Estimates from a network trained on simulations for known or invented materials

| crystal | symmetry | functional | remark | result |
|---|---|---|---|---|
| YPdPtSn intermetallic | P-6m2, No. 187 | ML-DFT-r2SCAN | - | heat of formation -1.01 eV atom⁻¹ |
| amorphous Si86Mo14 oxynitride with 37% N | - | ML-r2SCAN+rVV10 | a learned potential made the glass | E_form -2.09 eV atom⁻¹ |